# Surrogate-model predictions for real and hypothetical materials (not simulated directly)

With ML-r²SCAN, we obtain for Ti6Al3Mo4N7 (space group P-3) an electrical resistivity at 300 K of 61 μΩ·cm. Calculations on Ni5PdZn6 (space group Cmmm) with ML-r²SCAN yield an electrical resistivity at 300 K of 4.26 μΩ·cm. With ML-PBEsol+SOC, we obtain for AcIrSi3 (space group I4mm) an electrical resistivity at 300 K of 28.9 μΩ·cm. With ML-PBEsol+SOC, we obtain for KThIr3Si2B (space group P4/nmm) an electrical resistivity at 300 K of 32.5 μΩ·cm. With ML-r²SCAN, we obtain for Se3Al (space group Pm-3m) an electrical resistivity at 300 K of 25.0 μΩ·cm. Calculations on Mg4Zr3Ga21Co7 (space group R-3m) with ML-GGA-PBEsol yield an electrical resistivity at 300 K of 57 μΩ·cm. Calculations on Pr4Sc3SnGeN10 (space group P-3m1) with ML-GGA-PBEsol yield an electrical resistivity at 300 K of 75 μΩ·cm. Calculations on Y2N (space group P-3m1) with ML-r²SCAN yield an electrical resistivity at 300 K of 44.1 μΩ·cm. Calculations on HoMn2 (space group P63/mmc) with ML-r²SCAN yield an electrical resistivity at 300 K of 111 μΩ·cm. Calculations on TiV3SiGe8 (space group R-3m) with ML-GGA-PBEsol yield an electrical resistivity at 300 K of 52 μΩ·cm. With ML-r²SCAN, we obtain for BaTiCuAs2 (space group I-4m2) an electrical resistivity at 300 K of 94 μΩ·cm. With ML-r²SCAN, we obtain for Hf6PtSn (space group Pm-3) an electrical resistivity at 300 K of 81 μΩ·cm. With ML-r²SCAN, we obtain for CaZnAu (space group P63mc) an electrical resistivity at 300 K of 18.6 μΩ·cm. Calculations on BaGa9Au4 (space group I4/mcm) with ML-GGA-PBEsol yield an electrical resistivity at 300 K of 35.9 μΩ·cm. Calculations on CaMg7Al9In7Ir2 (space group P3) with ML-r²SCAN yield an electrical resistivity at 300 K of 29.3 μΩ·cm. With ML-GGA-PBEsol, we obtain for Ti5S4 (space group P21/c) an electrical resistivity at 300 K of 157 μΩ·cm.